Estimated by a model fitted to DFT

Within ML-HSE06, the Sr-on-Hf substitution and I substituting for O on neighbouring sites in baddeleyite-type HfO2 (remark: shallow levels aren't counted) is found to have a +3/+1 level relative to the VBM of 1.2 eV.
Substitutional Mg on the Si site as a nearest neighbour of one Cu atom in an interstitial position in 4H-SiC (space group P63mc) was studied in ML-predicted HSE06 (remark: shallow levels aren't counted), where its +1/0 thermodynamic level (from VBM) equals 0.29 eV.
Within ML-predicted HSE06, a vacancy on the N site beside Mo at a Ga site in wurtzite GaN (remark: shallow levels aren't counted) is found to have a 0/-1 charge-state transition energy above the VBM of 2.95 eV.